Approximate values from a learned model for materials that may not exist

Calculations on a neutral vacant Si site (Va_Si) in Si3 Sr1 (space group P42/nmc, no. 137) (silicon-rich environment) with ML-r²SCAN yield an energy of formation of 0.36 eV.

Calculations on a neutral vacant In site (Va_In) in B1 In2 Ti3 (space group Immm, no. 71) (indium-rich environment) with ML-r²SCAN yield an energy of formation of 2.25 eV.

With ML-r²SCAN, we obtain for a neutral vacant Al site (Va_Al) in Al3 Zr1 (space group Pm-3m, no. 221) (aluminum-rich environment) an energy of formation of 0.93 eV.

Calculations on a neutral vacant Cu site (Va_Cu) in Cu1 Hg2 In1 Te4 (space group I-42m, no. 121) (copper-rich environment) with ML-r²SCAN yield an energy of formation of 0.32 eV.

Calculations on a neutral vacant S site (Va_S) in S3 Tl3 Y1 (space group P21/m, no. 11) (sulfur-rich environment) with ML-r2SCAN+rVV10 yield an energy of formation of 3.06 eV.

Calculations on a neutral vacant N site (Va_N) in Ac1 C6 Eu1 N6 Y12 (space group R-3m, no. 166) (nitrogen-rich environment) with ML-r2SCAN+rVV10 yield an energy of formation of 2.84 eV.

With ML-r²SCAN, we obtain for a neutral vacant Ta site (Va_Ta) in tetragonal tungsten bronze Ba3Ta5O15 (tantalum-rich environment) an energy of formation of 3.34 eV.

Calculations on a neutral vacant S site (Va_S) in La1 Mo6 S8 (space group R-3, no. 148) (sulfur-rich environment) with ML-r²SCAN yield an energy of formation of 3.27 eV.

With ML-r2SCAN+rVV10, we obtain for a neutral vacant Se site (Va_Se) in Ba3 Se4 Zn1 (space group P-43m, no. 215) (selenium-rich environment) an energy of formation of 3.76 eV.

With ML-r²SCAN, we obtain for a neutral vacant Bi site (Va_Bi) in Bi2 Ga4 O9 (space group P21212, no. 18) (bismuth-rich environment) an energy of formation of 6.51 eV.

With ML-r²SCAN, we obtain for a neutral vacant Bi site (Va_Bi) in Bi2 Ca3 Ho3 Mn1 (space group P-62m, no. 189) (bismuth-rich environment) an energy of formation of 4.02 eV.

With ML-r²SCAN, we obtain for a neutral vacant C site (Va_C) in C1 Ga1 V2 (space group P63/mmc, no. 194) (carbon-rich environment) an energy of formation of 2.45 eV.

Calculations on a neutral vacant As site (Va_As) in As3 Te4 (space group R-3m, no. 166) (arsenic-rich environment) with ML-r2SCAN+rVV10 yield an energy of formation of -0.62 eV.

With ML-r²SCAN, we obtain for a neutral vacant Bi site (Va_Bi) in Bi1 La1 O7 Ru2 (space group Imma, no. 74) (bismuth-rich environment) an energy of formation of 2.66 eV.

With ML-r²SCAN, we obtain for a neutral vacant Ga site (Va_Ga) in Cu1 Ga1 La1 (space group Pnma, no. 62) (gallium-rich environment) an energy of formation of 1.67 eV.

Calculations on a neutral vacant Si site (Va_Si) in Cu2 Nb5 Pt4 Si3 Ti2 (space group P-3m1, no. 164) (silicon-rich environment) with ML-r²SCAN yield an energy of formation of 3.67 eV.

Calculations on a neutral Te vacancy in Li5LaSb4Te10 (space group C2/m) (Te-rich) with ML-r2SCAN+rVV10 yield an energy of formation of 1.71 eV.

With ML-r2SCAN+rVV10, we obtain for a neutral vacant F site (Va_F) in F1 N1 O3 Sn1 (space group P21/c, no. 14) (fluorine-rich environment) an energy of formation of 4.19 eV.

Calculations on a neutral vacant O site (Va_O) in Au1 O6 Sm3 (space group P-1, no. 2) (oxygen-rich environment) with ML-r2SCANh yield an energy of formation of 2.58 eV.

With ML-r²SCAN, we obtain for a neutral vacant Sc site (Va_Sc) in B2 Os1 Sc1 (space group Pnma, no. 62) (scandium-rich environment) an energy of formation of 4.43 eV.

With ML-r²SCAN, we obtain for a neutral vacant Se site (Va_Se) in Rb3 Se4 W1 (space group Pnma, no. 62) (selenium-rich environment) an energy of formation of 2.99 eV.

With ML-r²SCAN, we obtain for a neutral vacant As site (Va_As) in As3 Au5 Fe2 (space group P21, no. 4) (arsenic-rich environment) an energy of formation of 0.96 eV.

Calculations on a neutral As vacancy in Tb3Cu6As7 (space group Fm-3m) (As-rich) with ML-r²SCAN yield an energy of formation of 0.63 eV.

Calculations on a neutral vacant O site (Va_O) in Gd2 Mg1 O2 Se2 (space group R-3m, no. 166) (oxygen-rich environment) with ML-r²SCAN yield an energy of formation of 6.75 eV.

With ML-r²SCAN, we obtain for a neutral W vacancy in Pb5W3O12 (space group P-62m) (W-rich) an energy of formation of 3.65 eV.

Calculations on a neutral vacant Cr site (Va_Cr) in Co2 Cr3 Ge6 La5 Si9 (space group P63/mmc, no. 194) (chromium-rich environment) with ML-r²SCAN yield an energy of formation of 1.17 eV.

With ML-r²SCAN, we obtain for a neutral vacant Sb site (Va_Sb) in Rh4 Sb3 Sr2 Y1 (space group P-4m2, no. 115) (antimony-rich environment) an energy of formation of 3.45 eV.

With ML-r²SCAN, we obtain for a neutral Ag vacancy in Ho2AgTe (space group Cmcm) (Ag-rich) an energy of formation of 1.39 eV.

With ML-HSE, we obtain for a neutral vacant S site (Va_S) in Ga2 S3 Te1 Zn1 (space group P1, no. 1) (sulfur-rich environment) an energy of formation of 2.71 eV.

With ML-r²SCAN, we obtain for a neutral vacant Rh site (Va_Rh) in Ba1 Rh2 Sb2 (space group Pnma, no. 62) (rhodium-rich environment) an energy of formation of 0.77 eV.

Calculations on a neutral Ta vacancy in YScTa2C2 (space group F-43m) (Ta-rich) with ML-r²SCAN yield an energy of formation of 4.04 eV.

With ML-r2SCAN+rVV10, we obtain for a neutral La vacancy in LaBi3S8 (space group Cm) (La-rich) an energy of formation of 8.24 eV.